# Machine-learning estimates for known or invented materials (not first-principles results)

* a-Al18.5Si17Sr1.5O63.1: ML-r2SCAN (remark: a learned potential made the glass) predicted electronic band gap taking tail states into account 4.47 eV
* a-SiO2/a-HfO2 heterostructure with a ternary oxide interlayer of 50 cation% Ca and 50 cation% Ge: ML-r2SCAN (remark: a learned potential made the glass; this method failed a lab check; the HfO2 is largely crystalline) ΔVt -0.467 V
* cubic NpPaK2O6 (Fm-3m): ML-r2SCAN+U formation enthalpy -3.21 eV/atom
* ML SnSe2 on a HfTe2 electrode: ML-r2SCAN+rVV10 with HSE06 band edges (remark: this method failed a lab check) Φ_Bn 0.21 eV
* a-Ti19Ge14.3O66.7: ML-r2SCAN+rVV10 (remark: a learned potential made the glass) mass density ρ_m 3.91 g/cm3
* tetragonal silicon disulfide (SiS2) (I-42d), Si-site As (As_Si): ML-HSE06 (remark: further charges may be stable) ε(+/0) − E_v 2.07 eV
* rhombohedral Ag3Y3SbS8 (R-3m): ML-r2SCAN formation enthalpy -1.26 eV/atom
* LaY4As5 (Immm): ML-r2SCAN+rVV10 plasma frequency ω_p 1.40 eV
* Al0.8125Ga0.1875P/Al0.5625Ga0.4375As0.6875P0.3125 on GaP(110): ML-HSE06+SOC (remark: this method failed a lab check) VBM of Al0.8125Ga0.1875P relative to Al0.5625Ga0.4375As0.6875P0.3125 -0.72 eV
* tetragonal Ta2NaCsO6 (P4/mmm): ML-HSE06 predicted VBM–CBM gap 3.46 eV
* cubic silicon (Si) (Fd-3m), Al at a substitutional site (Al_Si): ML-HSE06 (remark: further charges may be stable) ε(0/−) − E_v 0.06 eV
* trigonal WO3N2H4 (P3_221): ML-r2SCANh static dielectric constant 7.2
* tetragonal In4TmKSb6 (I4mm): ML-r2SCAN+rVV10 bulk elastic modulus 35.5 GPa
* hexagonal actinium chloride (AcCl3) (P6_3/m), Ac-site Mo (Mo_Ac): ML-r2SCAN+rVV10 with HSE06 band edges (remark: further charges may be stable) ε(+/0) − E_v 2.32 eV
* CaCuO2 (R-3m), (01-12) surface, from the bulk band edges: ML-r2SCAN VBM depth below vacuum 4.34 eV
* monoclinic Bi3ScLa2Se9 (P2_1/m): ML-r2SCAN+rVV10 (remark: without LO-TO splitting) highest phonon wavenumber at q = 0 (without LO–TO splitting) 233 cm⁻¹
* cubic Mg32BC15 (Im-3m): ML-r2SCAN shear elastic modulus 58 GPa
* tetragonal FeMn3Ge3 (P4/nmm): ML-r2SCAN formation enthalpy -0.09 eV/atom
* a-Ta13.75Si9.82Al8.18Sr0.98O67.27: an ML model of a learned potential ρ_mass 4.56 g/cm3
* tetragonal Zn2RuY3(110) slab (P4/mmm): ML-r2SCAN γ_surf 1.27 J m-2
* crystalline Ti3MoN4 in contact with amorphous Al2O3: ML-r2SCAN (remark: a learned potential made the glass; this method failed a lab check) gate electrode EWF 3.47 eV
* K4OsO4 (C2/m): ML-r2SCAN effective mass (holes) 33 m_e
* cubic SnOs4Sc3 (Im-3m): ML-PBEsol electrical resistivity at 300 K 11.9 micro-ohm cm
* Hg2GeSe3 (Cc), V on Ge's site, in the growth that favours it most: ML-r2SCAN with HSE06 band edges (remark: further charges may be stable) ΔH_f (E_F = E_VBM + E_g/2) 0.93 eV
* In0.625Ga0.375As/In0.3125Ga0.6875As on Si0.96Ge0.04(001): ML-HSE06+SOC (remark: this method failed a lab check) CBM of In0.3125Ga0.6875As relative to In0.625Ga0.375As 0.20 eV
* O in W at 550 K: ML-r2SCAN Gibbs free energy of grain boundary segregation -3.16 eV
* Li8LaIn2CuSe6 (P21/c), neutral Se vacancy, Se-rich: ML-r2SCAN defect formation energy 4.30 eV
* ErAs on O-terminated diamond(001): ML-r2SCAN with HSE06 band edges (remark: this method failed a lab check; 4f levels left out) Φ_Bn 3.67 eV
* amorphous SiO2/HfO2 with an oxide layer of 50% Eu and 50% Ce, at 10.9×10¹⁴ cations/cm²: ML-r2SCAN (remark: a learned potential made the glass; this method failed a lab check; the HfO2 is largely crystalline) ΔVt -0.457 V
* AgHgPSe4 (P-1): ML-r2SCAN electron band mass 0.28 m_e
* orthorhombic SnPtHo(121) slab (Pnma): ML-r2SCAN γ_surf 1.24 J m-2
* Hf3Ni in contact with amorphous Al2O3, interfacial oxygen 7 nm⁻²: ML-r2SCAN (remark: a learned potential made the glass; this method failed a lab check) gate electrode EWF 3.49 eV